crystal  space group  theory  result
Ac3LuO6 (actinium lutetium oxide)  R-3  ML-DFT-HSE06  volume 18.7 Å^3/atom
NaSn2S4  Fd-3m  ML-DFT-r2SCAN  real part of the dielectric function at 633 nm 5.5